Estimates, from a fitted model

# ML-estimated bandgap [electron volts]
WMoO4: 0.91
P21/c RbInP1.96As0.04O7: 4.71
La2Sc0.18Yb0.82NbO7: 3.59
GaAgTeSe: 1.44
CuGaSrS3: 2.61
Co4Gd3HoO12: 1.58
CdLu2Te4: 1.14
K1.25Bi7.25Pb3.5Se14.7S0.3: 0.49
Mg3As1.02Se0.98: 1.92
Ga6Si2Pt3O16: 3.20
NaP2MoN7: 2.50
K3InO3: 3.06
Zn0.88Ca0.12O: 3.38
Bi7CsSe11: 0.44
HgLi2GeSe4: 1.72
Ce3WO7: 1.96